Estimates, from a fitted model

At room temperature the ML-estimated bandgap of GaCeS$_{3}$ is approximately 2.00 electron volts.

At room temperature the ML-estimated bandgap of Mg$_{3}$NdSb$_{3}$ is approximately 0.60 electron volts.

At room temperature the ML-estimated bandgap of InGa$_{0.5}$Al$_{0.5}$S$_{2}$Se is approximately 2.78 electron volts.

At room temperature the ML-estimated bandgap of Cu$_{3}$PTeS$_{3}$ is approximately 0.71 electron volts.

At room temperature the ML-estimated bandgap of GaAs$_{0.7}$Bi$_{0.3}$ is approximately 0.36 electron volts.

At room temperature the ML-estimated bandgap of BiAlSeI$_{4}$ is approximately 1.55 electron volts.

At room temperature the ML-estimated bandgap of Sb$_{8}$Br$_{2}$O$_{11}$ is approximately 2.81 electron volts.

At room temperature the ML-estimated bandgap of Fe$_{3}$Ga$_{2}$Si$_{3}$O$_{12}$ is approximately 2.94 electron volts.

At room temperature the ML-estimated bandgap of Se2WO9 is approximately 3.68 electron volts.

At room temperature the ML-estimated bandgap of In$_{0.9}$Ga$_{1.1}$HgSe$_{4}$ is approximately 1.85 electron volts.

At room temperature the ML-estimated bandgap of Ba$_{1.94}$Cu$_{0.06}$NbSi$_{2}$O$_{8}$ is approximately 3.04 electron volts.

At room temperature the ML-estimated bandgap of Ga0.88Nd0.12As0.134Sb0.866 is approximately 0.90 electron volts.

At room temperature the ML-estimated bandgap of ordered Al$_{0.75}$Ga$_{0.25}$Sb is approximately 1.83 electron volts.